Neural-network predictions for materials that may not exist.

With ML-HSE06, we obtain for bromine incorporated on the sulfur sublattice in defect-spinel aluminium sulfide (remark: further charges may be stable) a (1+/0) charge transition level above the VBM of 2.54 eV. With ML-r²SCAN, we obtain for RbCeMo2O8 (I-4) a heat of formation of -2.64 eV/atom. With ML-HSEsol, we obtain for tetragonal Ru₂Co₂Zn₂TaHf (#123) an estimated E_gap of 0.00 eV. With ML-r²SCAN, we obtain for trigonal Sn₃GeSb₄O₁₈ (#162) (remark: without LO-TO splitting) an ω_max(Γ) of 813 cm⁻¹. With ML-r²SCAN with HSE06 band edges, we obtain for carbon incorporated on the phosphorus sublattice in monoclinic Hg₂Ge₂AsP₃ (#5) (under the most favorable growth conditions for the defect) (remark: further charges may be stable) a defect formation energy with E_F halfway between the VBM and CBM of 2.65 eV. With ML-r²SCAN+rVV10 with HSE06 band edges, we obtain for Fd-3m Si(100) on I-4 Cu2ZnGeTe4(001) a hole barrier from Si into Cu₂ZnGeTe₄ of -0.19 eV. With ML-r²SCAN, we obtain for Eu6ReO12 (I4/mmm) an estimated E_gap of 0.00 eV. With ML-r²SCAN, we obtain for monoclinic Yb₂OSe₂ (#14) a plasma frequency ω_p of 0.62 eV. Calculations on the (010) facet of orthorhombic NiFe₄TiP₄ (#47) with an ML model of the study of adsorption in HSE06+D4 (starting from r²SCAN's structures) yield a HSE06+D4 adsorption energy of sulfur of -1.82 eV. With ML-r²SCAN+rVV10, we obtain for the (001) facet of monoclinic IrCoRbS₃ (#11) an ionisation energy of 2.04 eV. Calculations on amorphous Ti42P36Si22 oxide with ML-r²SCAN with HSE06's shift (remark: a learned potential made the glass; this method failed a lab check) yield an estimated optical band gap (Tauc) of 4.34 eV. With ML-r²SCAN+rVV10, we obtain for Tl4GeO4 (P-1) a heat of formation of -1.16 eV/atom. Calculations on aluminum diffusion via vacancies in hexagonal AlTi₂N (#194) (path: the easiest) with ML-r²SCAN on a learned potential's paths yield a barrier height for migration of 0.86 eV. Calculations on amorphous Ca62Si38 oxynitride with 72% N with ML-r²SCAN with HSE06's shift (remark: a learned potential made the glass; this method failed a lab check) yield an estimated optical band gap (Tauc) of 3.67 eV. Calculations on orthorhombic SnCuLiF₅ (#62) with ML-r²SCAN+U yield a heat of formation of -2.41 eV/atom. With ML-r²SCAN, we obtain for the (211) facet of cubic InNd₃N (#221) a surface energy per unit area of 1.25 J/m². With ML-r²SCAN, we obtain for Cs2Cd3F8 (C2/m) an electronic contribution to the dielectric constant of 2.18. Calculations on the (011̄2) facet of rhombohedral Zr₅As₂Te₄ (#166) with ML-r²SCAN yield a surface energy per unit area of 0.76 J/m². Calculations on the interface between Bi₃Mn and a-HfO₂, with 4.5 O/nm² at the interface with ML-r²SCAN (remark: a learned potential made the glass; this method failed a lab check) yield a Φ_m,eff of 4.84 eV. Calculations on the (202̄1) facet of trigonal NbAl₃Cd₃Si₂O₁₄ (#150) with ML-r²SCAN yield a surface energy per unit area of 1.23 J/m². Calculations on Zn4Sb2Te3 (P2221) with ML-r²SCAN+rVV10 yield a G of 23.9 GPa. With ML-r²SCAN+U+rVV10, we obtain for tetragonal CuK₃Br₅ (#97) a heat of formation of -1.43 eV/atom. Calculations on zinc incorporated on the gadolinium sublattice in orthorhombic WGdLaO₆ (#44) with an ML model of the study of a defect (r²SCAN, against HSE06's band edges) (remark: further charges may be stable) yield a defect formation energy at mid-gap under the most favorable growth conditions of 0.99 eV. With ML-r²SCAN+rVV10 with HSE06 band edges, we obtain for P63mc AlN(10-10) on I-42d CuGaS2(101) a hole barrier from AlN into CuGaS₂ of -1.57 eV.